Rough figures, taken from calculations and perturbed at random.

Q: What is the approximate r2SCAN metastable (+1/0) charge transition level above the VBM for P on C's site next to S on C's site in C (Fd-3m)? A: 3.51 eV.
Approximate HSE06 predicts the metastable (-1/-2) charge transition level above the VBM for a pair made of C incorporated on the As sublattice and H in an interstitial position (C_As–H_i) in cubic AlAs to be 1.70 eV.
The short answer is that the approximate r2SCAN metastable (-1/-2) charge transition level above the VBM for Al on Zr's site next to N on O's site in monoclinic ZrO2 (P21/c) is about 1.88 eV.
For a pair made of Hf incorporated on the Si sublattice and H in an interstitial position (Hf_Si–H_i) in alpha-quartz SiO2 (P3221), the metastable acceptor ionization energy (0/-1) expected from approximate r2SCAN is 3.47 eV.
Question: For a pair made of Sr incorporated on the Hf sublattice and Ta incorporated on the Hf sublattice (Sr_Hf–Ta_Hf) in polar orthorhombic HfO2 (Pca21) (remark: the host may rearrange around Sr_Hf–Ta_Hf(+1)), what is the metastable (+1/0) charge transition level above the VBM in approximate HSE06? Answer: about 1.02 eV.
The value we adopt for the approximate PBE0 metastable (-2/-3) charge transition level above the VBM of a pair made of Y incorporated on the Al sublattice and an Al-site vacancy (Y_Al–V_Al) in sapphire (Al2O3) (remark: Y_Al–v_Al can rearrange into a lower defect) is about 2.8 eV.
